These calculated values have been blurred a little, so none is exact.

Note on N replacing As at the interface between In₀.₅Al₀.₅As and the In₀.₅Ga₀.₅As(001) substrate (sheet concentration of 1.44×10¹⁴ atoms/cm²): segregation energy (from the interior of In0.5Al0.5As) with approximate HSE06 is -0.03 eV.
As for Bi in place of N at the interface of AlN on GaN(0001) (2.85×10¹⁴ per cm²), the segregation energy (from the interior of AlN) with approximate HSE06 comes out at -1.87 eV.
Density functional theory with approximate r2SCAN puts the segregation energy (from the interior of Al0.25Ga0.75N) for interstitial Cu at the Al₀.₂₅Ga₀.₇₅N/GaN(0001) interface (sheet concentration of 0.95×10¹⁴ atoms/cm²) at -0.05 eV.
Note that the approximate r2SCAN segregation energy (from the interior of Ge) for Sn substituting for Ge at the interface between GaAs and the Ge(110) substrate (sheet concentration of 1.46×10¹⁴ atoms/cm²) is about -0.12 eV.
